Read every value below as a machine-learned estimate of what the stated method would give, not as a calculation or measurement. Some random noise has been added.

With exchange and correlation described by ML-predicted HSE06, the pair binding strength (energy by which the neutral pair lies below its separate neutral constituents) for AlAs containing an interstitial Pd atom and the Cl_As substitutional defect as nearest neighbours is about 0.8 eV.
If ML-predicted HSE06 is used for GaP with an interstitial Mn atom sitting right next to one Co atom in an interstitial position, the resulting defect-pair binding energy (all species neutral, positive for attraction) is about 1.24 eV.
With exchange and correlation described by ML-predicted HSE06, the pair binding strength (energy by which the neutral pair lies below its separate neutral constituents) for the nearest-neighbour configuration of an extra Au atom between lattice sites and a single Bi atom replacing F in fluorite CaF2 is about 2.11 eV.
The ML-predicted HSE06 result for the pair binding energy (energy of the isolated neutral defects minus that of the neutral pair) of 3C-SiC containing As on the Si sublattice and an empty Si lattice site as nearest neighbours is 1.83 eV.
System: the first-neighbour pair formed by an extra vanadium atom between lattice sites and S on the C sublattice in diamond; functional: ML-predicted HSE06; binding energy (drop in energy from two distant neutral defects to one neutral pair): 1.4 eV.
